Surrogate-model predictions for materials that may not exist:

(0001) Ba₃Gd₄O₉ surface (space group R3) / ML-r2SCAN+rVV10 / ionisation energy 2.4 eV
(010) Cu₂SnSeS₂ surface (space group Cmc2₁) / ML-r²SCAN / ionisation energy 5.0 eV
(001) LiSe surface (space group Pbca) / ML-r²SCAN / ionisation energy 5.1 eV
(010) Sb₂Te₂O surface (space group C2/m) / ML-r2SCAN+rVV10 / ionisation energy 4.9 eV
Ba5CuAs3 (space group P4/mmm), (112) surface / ML-r2SCAN+rVV10 / ionisation energy 2.3 eV
(110) Ge surface (space group Pm3̄n) / ML-r²SCAN / ionisation energy 4.9 eV
(001) NaSrCu₂PO₅ surface (space group Pnma) / ML-r²SCAN / ionisation energy 3.7 eV
(001) Li₃Sm₃MoP₂S₈ surface (space group C2/m) / ML-r2SCAN+rVV10 (remark: 4f levels left out) / ionisation energy 5.0 eV